We used a machine-learned model to estimate what the named method would give for every value below; these are not calculations or measurements. Some random noise has been added.

In ML-predicted DFT (r2SCAN), the interfacial segregation energy (energy at the preferred interface site, taking the semiconductor interior as zero) associated with substitutional aluminum on the Si site at an interface site in the trichromium silicide/silicon (001) stack (remark: an idealized interface) is -1.05 eV.
If ML-predicted DFT (r2SCAN) is used for the rhenium/silicon (001) interface with the manganese interstitial (remark: an idealized interface), the resulting segregation energy (minimum dopant energy over interface sites minus its energy within the semiconductor) is about -2.96 eV.
At the ML-predicted DFT (r2SCAN) level, the interfacial segregation energy for yttrium monosilicide on germanium (110) with an extra titanium atom between lattice sites at the interface (remark: an idealized interface) is -2.80 eV.
The table lists the ML-predicted DFT (r2SCAN) segregation energy (dopant energy at the best interface site minus that inside the semiconductor) for a substitutional sulfur atom where Hf3Ge2 (U3Si2 type) meets germanium (110) (remark: an idealized interface) as -3.3 eV.
Entry for one palladium atom in an interstitial position at the boundary between silicon (111) and a film of platinum monogermanide (remark: an idealized interface): ML-predicted DFT (r2SCAN) energy of segregation (dopant at the optimal interface site minus dopant in the semiconductor) = -1.5 eV.
Within the ML-predicted DFT (r2SCAN) approximation, the solute segregation energy (energy with the dopant at its preferred interface site less that with it in the semiconductor) for interstitial tungsten at the interface that silicon (111) forms with ScNi2Ga (remark: an idealized interface) takes the value -2.6 eV.
For tin on a host lattice site at an interface site in the lithium/silicon (111) stack (remark: an idealized interface), we find the ML-predicted DFT (r2SCAN) interfacial segregation energy to be -1.14 eV.
Estimated minimum segregation energy (interface minus semiconductor interior, at the most favourable site) for selenium at a site normally held by Ge at the buried interface of beryllium-covered germanium (110) (remark: an idealized interface) (ML-predicted DFT (r2SCAN)): -1.9 eV.
The table lists the ML-predicted DFT (r2SCAN) segregation energy (minimum dopant energy over interface sites minus its energy within the semiconductor) for an extra tungsten atom between lattice sites at the interface that silicon (110) forms with tantalum digermanide (remark: an idealized interface) as -3.11 eV.
In the ML-predicted DFT (r2SCAN) description of the Cr_i defect where ScPt meets SiGe (001) (remark: an idealized interface), the segregation energy (minimum dopant energy over interface sites minus its energy within the semiconductor) is -1.67 eV.
With the ML-predicted DFT (r2SCAN) functional, the dopant segregation energy (positive if the dopant prefers the semiconductor interior to every interface site) for an extra chlorine atom between lattice sites in the interfacial region of tantalum carbide/silicon (001) (remark: an idealized interface) works out to -3.6 eV.
Within the ML-predicted DFT (r2SCAN) approximation, the interface segregation energy for the potassium (bcc)/silicon (111) interface with an interstitial nickel atom (remark: an idealized interface) takes the value -0.6 eV.
The entry for silicon at a site normally held by Ge where niobium-germanium meets germanium (111) (remark: an idealized interface) records the ML-predicted DFT (r2SCAN) bulk-to-interface transfer energy (dopant energy at the best interface site minus that in the semiconductor) as -0.8 eV.
Q: What is the ML-predicted DFT (r2SCAN) bulk-to-interface segregation energy for the Na_i defect at an interface site in the Sc5Si3/silicon (111) stack (remark: an idealized interface)? A: -0.9 eV.
Within the ML-predicted DFT (r2SCAN) approximation, the best-site segregation energy (interface minus semiconductor interior) for the manganese interstitial located at the silicon (111)/titanium digermanide boundary (remark: an idealized interface) takes the value about -1.8 eV.
